Estimated by a model fitted to DFT

Formula & Space group & Case & Method & Remark & Result \\
\hline
alpha-Al2O3 & - & iodine–tungsten defect pair (I_O–W_Al) & ML-predicted HSE06 & shallow levels aren't counted & trap level Et − Ev (+/2+) 4.55 eV \\
monoclinic HfO2 & - & lithium–nitrogen defect pair (Li_Hf–N_i) & ML-HSE06 & shallow levels aren't counted & trap level Et − Ev (-/0) 2.11 eV \\
monoclinic ZrO2 & P21/c & titanium–titanium defect pair (Ti_Zr–Ti_Zr) & estimated HSE06 & shallow levels aren't counted & trap level Et − Ev (-/0) 3.68 eV \\
4H-SiC & P63mc & arsenic–tellurium defect pair (As_Si–Te_C) & ML-estimated HSE06 & shallow levels aren't counted & trap level Et − Ev (0/+) 3.03 eV \\
Si & - & gold–copper defect pair (Au_Si–Cu_i) & ML-predicted HSE06 & shallow levels aren't counted & trap level Et − Ev (0/+) 0.31 eV \\